| Compound | Space group | System | Method | Remark | Result |
|---|---|---|---|---|---|
| Sc$_4$Ga$_4$SiO$_{14}$ | P4bm | - | ML-hybrid DFT (HSE06) | - | predicted bandgap energy 4.74 eV |
| NbIr(110) [P4/mmm] on top of BaSrTi$_2$O$_6$(110) [I4mm] [perovskite (100)] | - | - | ML-r2SCAN+rVV10 | this method failed a lab check | interfacial work of separation 2.86 J m-2 |
| BaGa | Fm-3m | (100) surface | ML-DFT (r2SCAN) | - | surface energy per unit area 0.38 J m-2 |
| Ca on top of Al$_2$O$_3$ | - | - | ML-DFT (r2SCAN) | a learned potential made the glass | unrelaxed work of separation 2.82 J m-2 |